Estimated by a model fitted to DFT

ML-r²SCAN+rVV10 gives α-Al (111) covered by orthorhombic V₂C (010) a work of separation of 3.57 J/m².